Estimates for ideal, clean interfaces

compound  functional  remark  work of separation [J/m²]
SrRuO3(010) grown on NaInS2(10-14)  surrogate r2SCAN+rVV10  this method failed a lab check: work of separation  1.74
IrSi(010) grown on Bi2Ru2O7(111)  surrogate r2SCAN+rVV10  -  2.75
HoTl(111) grown on NdHg(111)  surrogate r2SCAN+rVV10  -  2.33
Y2C(10-14) grown on HoTl(100)  surrogate r2SCAN+rVV10  -  2.23
Mo-terminated A15-type Mo3Si(001)–Re(0001) interface  surrogate r2SCAN+rVV10  this method has passed no lab check, and failed one on pairs that react  4.51
TiAl-terminated antiperovskite-type Ti3AlN(111)–Ti(0001) interface  surrogate r2SCAN+rVV10  this method has passed no lab check, and failed one on pairs that react  4.35
C40-type TaSi2(0001)–Fe(110) interface  surrogate r2SCAN+rVV10  this method has passed no lab check, and failed one on pairs that react  4.79
Cmmm Ta5B6(010) on R-3m MgCN2(01-12)  surrogate r2SCAN+rVV10  this method failed a lab check: work of separation  1.12
ScPd3(110) grown on NbSi2(10-10)  surrogate r2SCAN+rVV10  -  4.67
Gd2BiO2(101) grown on KLuS2(0001)  surrogate r2SCAN+rVV10  this method failed a lab check: work of separation  0.9
Fe2B(211) grown on Co2B(101)  surrogate r2SCAN+rVV10  -  4.27
SrSn(111) grown on Sm(0001)  surrogate r2SCAN+rVV10  -  1.47